A fitted model's guesses for known or invented materials (not calculations)

ML-RPBE predicts that the Os3Sn4O14 (010) surface in Pmn21 has an adsorption energy of O by RPBE of 3.4 eV. ML-BEEF-vdW, on RPBE's structures gives the Ga2Al6YSr3 (100) surface in I-42m an adsorption energy of N by BEEF-vdW of -1.5 eV. ML-RPBE gives the ScAg10SbPd9Au10 (11-20) surface in R3 an adsorption energy of OH by RPBE of -0.1 eV. ML-RPBE gives the P2HfRh4Al (001) surface in I4/mmm an adsorption energy of H by RPBE of -0.1 eV. an ML model of the study of adsorption in HSE06 (starting from r2SCAN's structures) gives the (20-25) surface of Sr2Sn17 in R-3m an adsorption energy of NH3 by HSE06 of -0.8 eV. an ML model of the study of adsorption in HSE06+D4 (starting from r2SCAN's structures) gives the (0001) surface of CaHfSb2 in R-3m an adsorption energy of H by HSE06+D4 of 0.2 eV. ML-RPBE gives the (111) surface of ThSn3 in Pm-3m an adsorption energy of OH by RPBE of -1.0 eV. an ML model of the study of adsorption in HSE06 (starting from r2SCAN's structures) predicts that the BeZr10MgN12 (0001) surface in P-3m1 has an adsorption energy of Cl by HSE06 of -1.5 eV.